# A fitted model's guesses for real and hypothetical materials (not simulated directly)

ML-r2SCAN+rVV10 gives amorphous Sr-Al-O-N (cation ratio Sr:Al = 53:47, N/(N+O) = 0.31) (remark: a learned potential made the glass) an energy of formation ΔE_f of -2.52 eV atom⁻¹.

ML-r2SCAN+rVV10 gives amorphous SiTiTaBOx (Si:Ti:Ta:B = 72:13:9:6) (remark: a learned potential made the glass) an energy of formation ΔE_f of -2.99 eV atom⁻¹.

ML-r2SCAN predicts that amorphous Si–B–P (80 at.% Si, 16 at.% B and 4 at.% P) (remark: a learned potential made the glass) has an energy of formation ΔE_f of 0.23 eV atom⁻¹.

ML-r2SCAN+rVV10 predicts that amorphous tantalum niobium oxide (Nb/(Ta+Nb) = 0.26) (remark: a learned potential made the glass) has an energy of formation ΔE_f of -2.98 eV atom⁻¹.

ML-r2SCAN+rVV10 predicts that amorphous Y–Cu–N (54 at.% Y, 34 at.% Cu and 12 at.% N, density 2.716 g/cm³) (remark: a learned potential made the glass) has an energy of formation ΔE_f of -0.34 eV atom⁻¹.

ML-r2SCAN+rVV10 gives amorphous Si-Sr-Y-O-N (cation ratio Si:Sr:Y = 84:9:7, N/(N+O) = 0.42) (remark: a learned potential made the glass) an energy of formation ΔE_f of -2.20 eV atom⁻¹.

ML-r2SCAN+rVV10 gives amorphous Ca–C–N (48 at.% Ca, 9 at.% C and 43 at.% N, density 3.231 g/cm³) (remark: a learned potential made the glass) an energy of formation ΔE_f of -0.62 eV atom⁻¹.

ML-r2SCAN+rVV10 predicts that amorphous Si79Mg21 oxynitride with 34% N (remark: a learned potential made the glass) has an energy of formation ΔE_f of -2.26 eV atom⁻¹.

ML-r2SCAN+rVV10 gives amorphous AlSiHfOx (Al:Si:Hf = 59:27:14) (remark: a learned potential made the glass) an energy of formation ΔE_f of -3.20 eV atom⁻¹.

ML-r2SCAN+rVV10 gives amorphous Ti44P32Hf24 oxide (remark: a learned potential made the glass) an energy of formation ΔE_f of -3.13 eV atom⁻¹.

ML-r2SCAN+rVV10 predicts that amorphous SiB (atomic ratio Si:B = 74:26, density 1.956 g/cm³) (remark: a learned potential made the glass) has an energy of formation ΔE_f of 0.40 eV atom⁻¹.

ML-r2SCAN+rVV10 predicts that amorphous InGeOx (In:Ge = 68:32) (remark: a learned potential made the glass) has an energy of formation ΔE_f of -1.78 eV atom⁻¹.

ML-r2SCAN+rVV10 gives amorphous ZrBaSiOx (Zr:Ba:Si = 77:12:11) (remark: a learned potential made the glass) an energy of formation ΔE_f of -3.56 eV atom⁻¹.

ML-r2SCAN+rVV10 predicts that amorphous silicon hafnium oxide (Hf/(Si+Hf) = 0.26) (remark: a learned potential made the glass) has an energy of formation ΔE_f of -3.12 eV atom⁻¹.

ML-r2SCAN predicts that amorphous La–Co–Y (57 at.% La, 41 at.% Co and 2 at.% Y) (remark: a learned potential made the glass) has an energy of formation ΔE_f of 0.04 eV atom⁻¹.

ML-r2SCAN+rVV10 predicts that amorphous Hf–C–N–H (12 at.% Hf, 49 at.% C, 11 at.% N and 28 at.% H, density 2.591 g/cm³) (remark: a learned potential made the glass) has an energy of formation ΔE_f of -0.07 eV atom⁻¹.

ML-r2SCAN+rVV10 gives amorphous SiCN (atomic ratio Si:C:N = 58:27:15, density 2.909 g/cm³) (remark: a learned potential made the glass) an energy of formation ΔE_f of -0.08 eV atom⁻¹.

ML-r2SCAN+rVV10 predicts that amorphous CaHfOx (Ca:Hf = 52:48) (remark: a learned potential made the glass) has an energy of formation ΔE_f of -3.50 eV atom⁻¹.

ML-r2SCAN+rVV10 gives amorphous InWGaOx (In:W:Ga = 65:24:11) (remark: a learned potential made the glass) an energy of formation ΔE_f of -1.96 eV atom⁻¹.

ML-r2SCAN predicts that amorphous Ni64Al13Ta12C11 (remark: a learned potential made the glass) has an energy of formation ΔE_f of -0.15 eV atom⁻¹.

ML-r2SCAN+rVV10 predicts that amorphous InSnAlOx (In:Sn:Al = 59:22:19) (remark: a learned potential made the glass) has an energy of formation ΔE_f of -2.03 eV atom⁻¹.

ML-r2SCAN predicts that amorphous Fe59Co29Si5Hf7 (remark: a learned potential made the glass) has an energy of formation ΔE_f of 0.00 eV atom⁻¹.

ML-r2SCAN+rVV10 gives amorphous Al63Te25Ga8Zn4 oxide (remark: a learned potential made the glass) an energy of formation ΔE_f of -2.47 eV atom⁻¹.

ML-r2SCAN+rVV10 gives amorphous Al–Se–S (30 at.% Al, 25 at.% Se and 45 at.% S) (remark: a learned potential made the glass) an energy of formation ΔE_f of -0.81 eV atom⁻¹.

ML-r2SCAN+rVV10 predicts that amorphous Ge–Sb–Te (34 at.% Ge, 16 at.% Sb and 50 at.% Te) (remark: a learned potential made the glass) has an energy of formation ΔE_f of 0.07 eV atom⁻¹.

ML-r2SCAN gives amorphous Fe–Co–Ta–P (67 at.% Fe, 17 at.% Co, 7 at.% Ta and 9 at.% P) (remark: a learned potential made the glass) an energy of formation ΔE_f of 0.00 eV atom⁻¹.

ML-r2SCAN+rVV10 predicts that amorphous Ge–Te–Se (30 at.% Ge, 27 at.% Te and 43 at.% Se) (remark: a learned potential made the glass) has an energy of formation ΔE_f of -0.10 eV atom⁻¹.

ML-r2SCAN+rVV10 gives amorphous Si₀.₂₉₄C₀.₇₀₆:H (32 at.% H, density 1.798 g/cm³) (remark: a learned potential made the glass) an energy of formation ΔE_f of 0.21 eV atom⁻¹.

ML-r2SCAN+rVV10 predicts that amorphous Mo52La48 oxide (remark: a learned potential made the glass) has an energy of formation ΔE_f of -3.00 eV atom⁻¹.

ML-r2SCAN+rVV10 predicts that amorphous SiCaZrBOx (Si:Ca:Zr:B = 40:35:16:9) (remark: a learned potential made the glass) has an energy of formation ΔE_f of -3.22 eV atom⁻¹.

ML-r2SCAN+rVV10 gives amorphous Ta61La25Ir14 oxide (remark: a learned potential made the glass) an energy of formation ΔE_f of -3.06 eV atom⁻¹.

ML-r2SCAN+rVV10 predicts that amorphous Nb47Al38Si15 oxide (remark: a learned potential made the glass) has an energy of formation ΔE_f of -2.97 eV atom⁻¹.